crystal & space group & theory & elastic constant (C44) [GPa] \\
\hline
RbNa2BO3 & #59 & ML-r2SCAN & 13.8 \\
Ca5Pd & #12 & ML-r2SCAN & 15.0 \\
CeNi2Mg & #166 & ML-r2SCAN & 28.8 \\
Y2Ni2SiC & #71 & ML-r2SCAN & 33.0 \\
C7H7CoCuO6 & #15 & ML-r2SCAN+rVV10 & 15.6 \\
YZr3Zn2Ga6 & #62 & ML-r2SCAN & 77.9 \\
KGeSe & P4/nmm & ML-r2SCAN & 9.0 \\
BaGaAg11Te3S6 & #25 & ML-r2SCAN+rVV10 & 14.8 \\
Zr2NiAs2 & #194 & ML-r2SCAN & 92.8 \\
Rb2F3 & Immm & ML-r2SCAN & 7.4 \\
Ru2NiAgAl & #11 & ML-r2SCAN & 76.7 \\
MnCo2Ni13Pd2 & #1 & ML-r2SCAN & 116.9 \\
CuPtF6 & #2 & ML-r2SCAN & 31.0 \\
HfCoB4 & #55 & ML-r2SCAN & 154.0 \\
ScCo6Zn6 & #71 & ML-r2SCAN & 49.0 \\
La8ZnAg3Au4 & P-6m2 & ML-r2SCAN & 16.1 \\
Ba3Ta2Al6Ni3W4 & P3 & ML-r2SCAN & 32.4 \\
Mg5Ag10Si16 & #216 & ML-r2SCAN & 35.4 \\
Y3Mg8Ga3 & Immm & ML-r2SCAN & 33.6 \\
Tb2In4Ga3Cu2 & #189 & ML-r2SCAN & 38.4 \\
DyMnCoSi2 & #119 & ML-r2SCAN & 97.1 \\
Y6Zn6Ni2GePd3 & #139 & ML-r2SCAN & 40.1 \\
SrMg9Zn3 & C2/m & ML-r2SCAN & 31.7 \\
Nb3Au2In & P-3m1 & ML-r2SCAN & 53.1 \\
Fr2ZnS2 & Ibam & ML-r2SCAN & 7.4 \\
HfTiIrCu & #216 & ML-r2SCAN & 58.7 \\
Sr3AgIn3 & #12 & ML-r2SCAN & 21.0 \\
RaRhTeO6 & #149 & ML-r2SCAN & 32.8 \\
CaBi2SiO6 & #14 & ML-r2SCAN+rVV10 & 47.6 \\
Ca3Zn8Rh3 & #71 & ML-r2SCAN & 35.6 \\
BaAu6Ge & #166 & ML-r2SCAN & 12.1 \\
Fe5CoGaGe & #123 & ML-r2SCAN & 106.4 \\